{"formula": "Ba2SrV3Ag3S12", "sg": "P21/m, #11", "xc": "ML-r2SCAN+rVV10", "mean electron effective mass [electron masses]": 5.2}
{"formula": "a-Si0.61Ta0.26Al0.13O1.032N0.688", "xc": "ML-r²SCAN", "remark": "a learned potential made the glass", "estimated gap with tail states [eV]": 2.46}
{"formula": "CdAl2Te2Se2", "sg": "P1, #1", "case": "at T = 300 K", "xc": "ML-r2SCAN+rVV10", "isotopically pure lattice thermal conductivity [W/(m K)]": 4.4}
{"formula": "stack with a mixed oxide of strontium (75%) and lithium (25%) between amorphous SiO2 and amorphous HfO2", "xc": "ML-r²SCAN", "remark": "a learned potential made the glass; this method failed a lab check; the HfO2 is largely crystalline", "threshold shift [V]": -1.135}
{"formula": "YMg2(10-10) surface", "sg": "P63/mmc, #194", "xc": "ML-r²SCAN", "adsorption energy of H by r2SCAN [eV]": -0.98}
{"formula": "ZrTa5Nb4(001) surface", "sg": "P4/mmm, #123", "xc": "ML-r²SCAN", "surface energy [J/m²]": 1.94}
{"formula": "Sn2TeSe4SO4", "sg": "C2/m", "xc": "ML-r2SCAN+rVV10", "remark": "without LO-TO splitting", "highest zone-center phonon frequency [cm⁻¹]": 817}
{"formula": "In0.1875Al0.6875Ga0.125As/GaP0.5625Sb0.4375 on GaAs(001)", "xc": "ML-HSE06 + SOC", "remark": "this method failed a lab check", "electron barrier from the first layer into the second [eV]": 0.15}
{"formula": "FeY3Pt2", "sg": "Fd-3m, #227", "xc": "ML-r²SCAN", "formation energy [eV per atom]": -0.82}
{"formula": "MgGa2OS3", "sg": "P1, #1", "xc": "ML-r2SCAN+rVV10", "remark": "without LO-TO splitting", "highest zone-center phonon frequency [cm⁻¹]": 596}
{"formula": "YCoHfN3", "sg": "Pnma, #62", "xc": "ML-r2SCANh", "estimated band gap [eV]": 1.13}
{"formula": "Na3Nb6BP2O23", "sg": "Cc", "xc": "ML-HSE", "electronic permittivity": 3.95}